Properties predicted by machine learning for known or invented materials (not first-principles results)

In2FeGeS4 (I-42d, No. 122)
functional: ML-GW (G₀W₀@r2SCAN)
estimated energy gap: 1.2 eV

WB2/BAs (110) contact
functional: ML-r2SCAN
interface energy E_int: 2.1 J m⁻²

K2NaInSb2 (Aea2)
functional: ML-r2SCAN
high-frequency dielectric constant ε∞ (r2SCAN): 8

RaF2 (Fm-3m)
functional: ML-r2SCAN
me*: 0.5 mₑ